Values estimated by a neural network for real and hypothetical materials

| compound | space group | method | remark | result |
|---|---|---|---|---|
| Sc$_5$Al$_2$Ag$_6$Pt$_4$Au$_8$ | No. 166 | ML-r2SCAN | - | σ$_{abs}$/V for a small spherical nanoparticle in water at λ = 400–700 nm 23 μm²/μm³ |
| CsPdRh$_3$O$_8$ | No. 160 | ML-r2SCAN+U | - | product of electrical resistivity ρ and carrier mean free path λ 89 ×10⁻¹⁶ Ω m² |
| SrSn2P | P4/mmm | ML-r2SCAN+rVV10 | - | reflectance at 633 nm 73 % |
| Ti$_5$Ir | No. 65 | ML-r2SCAN | - | plasmonic quality factor −ε$_1$/ε$_2$ at 633 nm 0.1 |
| Ta(110)–MgSiN$_2$(010) (β-NaFeO2 type) interface | - | ML-r2SCAN+rVV10 | - | equilibrium interface separation d$_{eq}$ 1.8 Å |
| SrV7O12 | Im-3 | ML-r2SCAN+U | probably metallic, and in good metals electrons carry most of the heat | minimum lattice thermal conductivity 2.0 W m-1 K-1 |
| Sc$_6$GeTe$_3$S$_2$ | No. 12 | ML-r2SCAN | - | reflectance at 650 nm 37 % |
| TaCuOPt | No. 120 | ML-r2SCAN | - | relative change in magnetic moment per unit volumetric strain, (dM/M)/(dV/V) 1.7 |
| Ba$_3$Sc$_4$Ti$_{18}$As$_{12}$Ru$_2$ | No. 187 | ML-r2SCAN | - | lowest plasmon energy 16 eV |
| Na$_2$HfSi$_3$P$_6$ | No. 43 | ML-r2SCAN+rVV10 and r2SCAN | - | hydrostatic charge coefficient d$_h$ (absolute value) 2.3 pC/N |
| cubic NaCl(110)/hexagonal MoTe$_2$(0001), fit 2 | - | ML-r2SCAN+rVV10 | - | closest atomic contact across the interface 3.4 Å |
| Ca$_2$Mg$_2$P$_3$ | No. 12 | ML-r2SCAN+rVV10 | - | atomization energy per atom 3.8 eV atom⁻¹ |
| WGa$_4$Mn | No. 123 | ML-r2SCAN | - | reflectance at 633 nm 54 % |
| Al$_2$Te$_2$S | No. 109 | ML-r2SCAN+rVV10 and r2SCAN | - | hole-polaron binding energy E$_b$ 36 meV |
| Ag2SrSnSe4 | I-4 | ML-r2SCAN | - | electron effective mass m$_e$* along the c direction 0.17 m_e |
| CsLi3(NO3)4 | R32 | ML-r2SCAN with spin–orbit coupling | - | r2SCAN band gap with spin-orbit coupling 3.6 eV |